formula	symmetry	case	functional	result
Ga₂NiSe₄	P-3m1, #164	-	ML-r2SCAN+rVV10	bulk modulus 40.0 GPa
Cd2Be3Te5	C2	(10-2) surface	ML-r²SCAN	ionization potential 5.56 eV